Neural-network predictions for materials that may not exist (not first-principles results)

At the ML-r²SCAN with HSE06 band edges level, a NbCrN/GaN(10-10) Schottky contact (remark: this method failed a lab check) shows a barrier height ΦBn of 0.81 eV.